Calculated results with some random noise added

Crystal & Symmetry & System & Theory & Remark & Result \\
\hline
HfO2 & Pca21 & N on O's site next to Ta on Hf's site & approximate HSE06 & some electrons of N_O–Ta_Hf(-5) may be the host's own; N_O–Ta_Hf(-5) may not be converged; some electrons of N_O–Ta_Hf(-6) may be the host's own; N_O–Ta_Hf(-6) may not be converged & transition level below conduction band (-5/-6) -0.01 eV \\
4H-SiC & - & extra C atom between lattice sites and a single Ge atom replacing Si side by side & approximate HSE06 & - & ε(0/-1) above the valence band maximum 2.66 eV \\
Hf0.5Zr0.5O2 in hafnia's polar orthorhombic form, with Hf and Zr in alternate (001) planes & - & interstitial H beside F replacing an O atom & approximate HSE06 & - & 0/-2 level, VBM-referenced 5.08 eV \\